Neural-network predictions for materials that may not exist (not calculations)

ML-r²SCAN gives CsNaHfO$_3$ [Cmcm, #63] an electron effective mass of 0.49 m_e.

ML-r2SCAN+rVV10 gives the Sr$_2$(O$_2$)F$_2$(110) surface [C2/m, #12] a surface energy of 0.75 J/m2.

ML-r2SCAN+rVV10 gives Te$_{18}$Ge$_{15.3}$O$_{66.7}$ glass (remark: a learned potential made the glass) a formation energy of -1.36 eV/atom.

ML-r²SCAN predicts that Ga$_{18.4}$Si$_{11.5}$W$_{4.9}$O$_{65.2}$ glass (remark: a learned potential made the glass) has a static dielectric constant of 7.23.

ML-r²SCAN predicts that Ca$_7$IrN$_6$ [Ibam, #72] has a shear modulus of 46.6 GPa.

ML-r²SCAN predicts that GdAu$_2$Si$_2$ [I4/mmm, #139] has a predicted band gap of 0.00 eV.

ML-r2SCAN+rVV10 predicts that the Rb$_3$Au$_3$Cl$_8$(11$\bar{1}$) surface [C2/c, #15] has an ionization potential of 6.00 eV.

ML-r2SCAN+D4 predicts that the Y$_3$Co$_4$Ga$_4$(100) surface [I$\bar{4}$3m, #217] has a surface energy of 1.65 J/m2.

ML-r2SCAN+rVV10 with HSE06 band edges predicts that Re substituting for W (Re$_\text{W}$) in WMo$_3$Se$_8$ [P$\bar{6}$m2, #187] (in the growth environment that most promotes this defect) (remark: further charges may be stable) has a formation energy with Fermi level in mid gap of 0.57 eV.

ML-r²SCAN gives La$_2$Y$_2$Bi$_4$S$_7$O$_7$ [P2$_1$, #4] an electron effective mass of 0.63 m_e.

ML-r2SCAN+rVV10 with HSE06 band edges predicts that the Ga (010)/Nb$_2$O$_5$ (111) interface has an electron barrier of 0.40 eV.

ML-r2SCAN+rVV10 gives BaZr$_2$AgBi$_2$As [Cmmm, #65] a plasma frequency of 2.50 eV.

ML-r²SCAN predicts that HfAl$_2$Si [I$\bar{4}$m2, #119] has a resistivity at 300 K of 18.1 μΩ cm.

ML-r2SCAN+rVV10 gives Ti$_{15.7}$Zr$_9$Ta$_{7.4}$O$_{67.9}$ glass (remark: a learned potential made the glass) a density of 5.47 g/cm³.

ML-HSE06 with spin–orbit coupling predicts that Al0.4375Ga0.5625As0.6875P0.3125/In0.3125Al0.1875Ga0.5As on GaP(001) (remark: this method failed a lab check) has an electron barrier from the first layer into the second of -0.10 eV.

ML-r2SCAN+rVV10 predicts that MgBeCl$_4$ [P2$_1$/m, #11] has a hole mass of 3.2 m_e.

ML-r2SCAN+rVV10 predicts that the Ba$_2$PdSb$_3$(100) surface [P2$_1$/c, #14] has a work function of 3.44 eV.

ML-r²SCAN gives the interchange of one Si atom and one Ge atom in GeSiAs$_2$ [Cm, #8] (charge: 0) an energy to exchange two nearby atoms of 0.01 eV.

ML-r2SCAN+rVV10 gives amorphous Hf82Si8Ta6Zr4 oxide (remark: a learned potential made the glass) a formation energy of -3.63 eV/atom.

ML-r²SCAN predicts that the NaAl$_2$PO$_2$(01$\bar{1}$3) surface [P3m1, #156] has an ionization potential of 4.47 eV.

ML-r2SCAN+rVV10 gives the Ag (111)/Pt$_2$Si (100) interface (remark: this method failed a lab check) a work of separation of 2.45 J/m².

ML-HSE06 gives Co$_2$TiGe [Cmcm, #63] a predicted band gap of 0.00 eV.

ML-r2SCAN+rVV10 gives ZrS$_3$ (001) on FeP$_2$ (001) (remark: this method failed a lab check) a work of separation of 1.01 J/m².

ML-HSE06 gives the (10-11) surface of B3F8 [R-3] (from the bulk band edges) an ionization potential of 11.07 eV.

ML-r²SCAN gives V$_5$IrPt$_4$ [P4$_1$2$_1$2, #92] a plasma frequency of 3.31 eV.

an ML model of the study of adsorption in HSE06 (starting from r2SCAN's structures) gives the Ge$_3$Sb$_4$O$_{12}$(110) surface [I$\bar{4}$3d, #220] an adsorption energy of H by HSE06 of -0.89 eV.

ML-r²SCAN predicts that ThMo6Se2S6 [P-1] has a formation energy of -1.04 eV/atom.

ML-r²SCAN predicts that Ca$_2$CuAu$_3$Cr$_4$ [P$\bar{4}$m2, #115] has a predicted band gap of 0.00 eV.

ML-r2SCAN+U gives ZrSnGeO$_6$ [Pca2$_1$, #29] an electron effective mass of 0.40 m_e.

ML-r2SCAN with HSE06 band edges gives Nb substituting for Ti (Nb$_\text{Ti}$) in Ca$_6$TiO$_8$ [Fm$\bar{3}$m, #225] (in the growth environment that most promotes this defect) (remark: further charges may be stable) a formation energy with Fermi level in mid gap of -0.92 eV.

ML-r²SCAN predicts that the Rh$_2$Ge$_3$Se$_3$(0001) surface [R$\bar{3}$, #148] (from the bulk band edges) has an ionization potential of 4.88 eV.

ML-r2SCAN+U and HSE06 predicts that TlMoF6 [C2/m] has an electronic permittivity of 2.60.